All values below are estimates from a machine-learned model of what the named method would give, not calculations or measurements. Some random noise has been added.

[ML-predicted r²SCAN+rVV10] The work of separation (relaxed separated slabs minus the joined interface, per unit area, with the impurity on its preferred side) for Sn(100) on B-ended aluminium diboride-structured ScB2(0001) with C at 1/3 monolayer coverage trapped beneath the film (remark: this method has passed no lab check, and failed one on pairs that react) is about 1.1 J/m².
For the CuAu(101)-on-Ti-ended aluminium diboride-structured TiB2(0001) interface carrying Cl at a dose of 9.5e14 cm^-2 (remark: this method has passed no lab check, and failed one on pairs that react), the impurity-modified work of separation at the ML-predicted r²SCAN+rVV10 level of theory is 0.4 J/m².
With the ML-predicted r2SCAN functional, the interfacial work of separation for Cu(111) on rock salt-structured ZrN(110) with 1/3 ML of P trapped beneath the film (remark: not checked against measurements) works out to 2.00 J/m².
Entry for the W(110)/TaN(001) (rock salt type) boundary decorated with N at a dose of 2.1e14 cm^-2 (remark: not checked against measurements): ML-predicted r2SCAN work of separation after relaxation = about 3.4 J/m².
This section concerns Pd(001) on TaN-ended TaN(10-11) (tungsten carbide type) with S at 2.2 atoms per nm² where the two meet (remark: not checked against measurements), whose film-substrate work of separation (including relaxation, with the impurity remaining on the surface where it is more stable) in ML-predicted r2SCAN is 1.94 J/m².
For the Ni(001)-on-rock salt-structured TiN(001) interface carrying F at a dose of 8.7e14 cm^-2 (remark: this method has passed no lab check, and failed one on pairs that react), the relaxed interfacial work of separation at the ML-predicted r²SCAN+rVV10 level of theory is 1.1 J/m².
According to ML-predicted r2SCAN, the interfacial work of separation for Pt3Sn(111)/Pd-ended delafossite-structured PdCoO2(0001) with Cl at 6.7 atoms per nm² between film and substrate (remark: not checked against measurements) equals 0.3 J/m².
For cubic perovskite-structured KTaO3(110) coated with Rh(111), with Cl at an areal density of 8.9 nm^-2 at the boundary (remark: this method failed a lab check: a work of adhesion's change between two substrates), ML-predicted r²SCAN+rVV10 gives the relaxed work of separation as 0.56 J/m².
If you need the relaxed work of separation (impurity left on the energetically preferred surface) for Ir(111) on delafossite-structured PtCoO2(01-12) with 7.2e14 N atoms per square centimetre trapped beneath the film (remark: this method has passed no lab check, and failed one on pairs that react), ML-predicted r²SCAN+rVV10 gives 1.28 J/m².
For Co(0001) in contact with monoclinic tungsten trioxide-structured WO3(001) across an interface containing 4.6 atoms of O per square nanometre (remark: this method failed a lab check: a work of adhesion's change between two substrates), the separation energy per unit area (after relaxation, impurity kept on the side that minimizes the energy) at the ML-predicted r²SCAN+rVV10 level of theory is 0.7 J/m².
